None of the values below was calculated or measured; each is a machine-learned estimate of what the named method would yield. Some random noise has been added.

ML-HSE | C on the O site complexed with Si on the O site in OZn | E_b (energy cost of separating the pair) for neutral pair from neutral constituents | 3.1 eV
The ML-HSE value of the binding energy (positive if they attract) (between neutral defects) for La on Al's site next to interstitial Mn in theta-Al2O3 (C2/m) is 0.8 eV.
Using ML-HSE, we find that the binding energy (positive if they attract) (between neutral defects) for vanadium replacing silicon next to antimony replacing nitrogen in beta-Si$_{3}$N$_{4}$ is 1.3 eV.
Evaluating the complex binding energy (positive = bound) for neutral defects for H on O's site next to interstitial Ni in rutile GeO2 (P42/mnm) with ML-HSE gives 3.0 eV.
Question: For interstitial Na next to interstitial Ta in wurtzite ZnO (P63mc), what is the binding energy (positive if they attract) (between neutral defects) in ML-HSE? Answer: 0.34 eV.
The ML-HSE number for the binding energy (positive if they attract) (between neutral defects) of H on O's site next to interstitial H in rutile TiO2 (P42/mnm) is about 1.68 eV.
System: Cr on Be's site next to interstitial Pd in wurtzite BeO (P63mc); functional: ML-HSE; pair binding energy for neutral pair from neutral constituents (positive = bound): 1.92 eV.
Within ML-HSE, the binding energy E_b (neutral defects, energy cost of separating the pair) for the complex formed by a Fe atom occupying a Hf lattice site and a Hf vacancy in HfSiO4 (hafnium orthosilicate) (I4_1/amd, No. 141) comes to 1.6 eV.
ML-HSE puts the pair binding energy for hydrogen substituting for Se adjacent to an adsorbed platinum atom in ML MoSe2 (remark: all defects neutral) at about 3.0 eV.
The ML-HSE binding energy Eb for neutral defects (energy cost of separating the pair) for the Ni_i–S_i pair in BN (F-43m, no. 216) is about 4.8 eV.
